ML-HSE06 predicts that Pt5 Sb5 Ta3 (C2, monoclinic) has an estimated band gap of 1.22 eV. ML-r2SCAN predicts that Ba1 Bi1 La1 Te4 (I-4, tetragonal) has an electronic permittivity by r2SCAN of 11.9.